All results below come from a machine-learned surrogate that estimates what the named method would give; none is a calculation or measurement. Some random noise has been added.

Turning to Ti(0001) deposited over 9.9e14 O atoms per square centimetre on bismite-type Bi2O3(-101) (remark: this method failed a lab check: a work of adhesion's change between two substrates), the surrogate r2SCAN+rVV10 interfacial work of separation (both surfaces relaxed, impurity retained by the one that binds it more strongly) amounts to 3.5 J/m².
The predicted segregation energy per atom (most stable interface position minus a position inside the semiconductor) for Be on a host lattice site placed at the TaCr2 (relaxed from COD 1527318)-on-Si(111) interface (remark: an idealized interface), using surrogate r2SCAN, is -2.25 eV.
For a single As atom replacing Zn and one Au atom in an interstitial position side by side in InGaZnO4 (P2/m), the binding energy (energy released when two neutral defects form a neutral pair) expected from surrogate HSE06 is 1.6 eV.
As for a pair of adjacent defects in zinc-blende GaSb comprising a single Al atom replacing Ga and an extra Cl atom between lattice sites, the neutral-pair binding energy with surrogate HSE06 comes out at 0.71 eV.
The surrogate r2SCAN value of the interface segregation energy (lowest-energy interface site minus semiconductor bulk site) for an interface between Pt2Ge and Si(001) containing the Zn interstitial (remark: an idealized interface) is -2.2 eV.
The value we adopt for the surrogate HSE06 complex binding energy (sum of the two neutral formation energies minus that of the neutral pair) of one Sc atom in place of a host Zn atom and a single Se vacancy in adjacent positions in the zinc-blende ZnSe lattice is 1.22 eV.
Property: pair dissociation energy (energy needed to split the neutral pair into isolated neutral defects); system: one Ti atom in place of a host In atom adjacent to one Cu atom in an interstitial position in In0.5Ga0.5As, with In and Ga in alternate (001) planes (the real alloy is mostly random); surrogate HSE06 value: 0.58 eV.
In the case of Pd(111) in contact with A-type sesquioxide-type La2O3(0001) across an interface containing a sheet density of 1.3e15 N atoms per cm² (remark: not checked against measurements), the relaxed work of separation (impurity left on the energetically preferred surface) from surrogate r2SCAN is 0.08 J/m2.
The surrogate r2SCAN+rVV10 value of the film-substrate work of separation (including relaxation, with the impurity remaining on the surface where it is more stable) for an interface holding an amount of N equivalent to 0.45 ML between In(101) and orthorhombic perovskite-type YAlO3(100) (remark: this method failed a lab check: a work of adhesion's change between two substrates) is 0.79 J/m2.
If surrogate HSE06 is used for the first-neighbour pair formed by a single Zr interstitial and a substitutional O atom in Si (Fd-3m), the resulting neutral-pair binding energy is 2.7 eV.
Density functional theory with surrogate r2SCAN puts the work of separation for W(110) in contact with tugarinovite-type WO2(111) across an interface containing 7.3e14 atoms/cm² of Mn (remark: not checked against measurements) at 2.25 J/m².
Result for a single Sc interstitial at the interface that Si(111) forms with TaB2 (AlB2 type) (remark: an idealized interface), surrogate r2SCAN level, segregation energy per dopant atom: about -2.40 eV.
With the surrogate HSE06 functional, the defect-pair binding energy (all species neutral, positive for attraction) for one Ni atom in place of a host W atom and the W monovacancy in adjacent positions in the bulk 2H-WSe2 lattice works out to about 0.8 eV.
Within the surrogate HSE06 approximation, the pair binding energy for the vanadium-on-Si substitution in the first coordination shell of the Li interstitial in silicon (remark: all defects neutral) takes the value 0.9 eV.
The surrogate HSE06 functional places the pair binding energy (neutral charge states, negative if unbound) for an interstitial Pt atom adjacent to the Y_Ge substitutional defect in SiGe at about 3.34 eV.
In this work, the pair binding energy (energy of the isolated neutral defects minus that of the neutral pair) for the nearest-neighbour pair of Mn occupying one Y site and the B_i defect in bixbyite Y2O3 at the surrogate HSE06 level is about 3.3 eV.
Question: For an interface holding O impurities at 6.7e14 cm⁻² between Al(111) and tetragonal zirconia-type HfO2(101) (remark: not checked against measurements), what is the film-substrate work of separation (including relaxation, with the impurity remaining on the surface where it is more stable) in surrogate r2SCAN? Answer: 1.79 J/m².
